Rough figures, taken from calculations and perturbed at random

When a complex of Al at a Ga site and a F atom at an interstitial site in α-GaN is calculated with approximate HSE06 (remark: Al_Ga–F_i can rearrange into a lower defect; F_i can rearrange into a lower defect), the binding energy (positive if they attract) (Al_Ga(0) + F_i(+1) → Al_Ga–F_i(+1)) is 0.6 eV.
We ran approximate HSE06 on the nearest-neighbour pair of one Ga atom in place of a host Hf atom and one Sc atom in place of a host Hf atom in Hf0.5Zr0.5O2 in hafnia's polar orthorhombic form, with Hf and Zr in alternate (001) planes (remark: Ga_Hf–Sc_Hf(-4) can rearrange into a lower defect; some electrons of Ga_Hf–Sc_Hf(-4) may be the host's own; the host may rearrange around Ga_Hf–Sc_Hf(-4); some electrons of Ga_Hf(-3) may be the host's own; the host may rearrange around Ga_Hf(-3)) and found that its complex binding energy, Ga_Hf(-3) + Sc_Hf(-1) → Ga_Hf–Sc_Hf(-4) is -0.06 eV.
When a complex of Sn substituting for In and a V_In vacancy in crystalline InGaZnO4, with Ga and Zn ordered in rows is calculated with approximate HSE06 (remark: the host may rearrange around Sn_In–v_In(+1); the host may rearrange around v_In(0)), the complex binding energy for total charge +1 is 0.42 eV.
We ran approximate HSE06 on B on Si's site next to F on C's site in 4H-SiC (P63mc) and found that its binding energy when E_F lies at mid-gap is 2.32 eV.
When In on Hf's site next to interstitial Li in baddeleyite-type HfO2 is calculated with approximate HSE06, the binding energy (positive if they attract) (In_Hf(-1) + Li_i(+1) → In_Hf–Li_i(0)) is 0.61 eV.
We ran approximate HSE06 on the nearest-neighbour pair of Hf substituting for Zr and one Cl atom in place of a host O atom in baddeleyite (ZrO2) and found that its binding energy (positive if they attract) (Fermi level at mid-gap) is -0.3 eV.
When the H_i-H_i pair in silicon is calculated with approximate HSE06, the binding energy with pair and constituents neutral is 2.29 eV.
We ran approximate HSE06 on a vacancy of Al next to interstitial H in α-Al2O3 (remark: v_Al can rearrange into a lower defect) and found that its complex binding energy, v_Al(-3) + H_i(+1) → v_Al–H_i(-2) is 2.92 eV.